At the ML-r2SCAN level, the (11-20) surface of Ca2Fe2In15 (space group R-3m) shows a surface formation energy of 0.56 J/m².
According to ML-r2SCAN+rVV10, the (1-11) surface of Li16Zn8Al16Se37S2 (space group P1) has a surface formation energy of 0.66 J/m².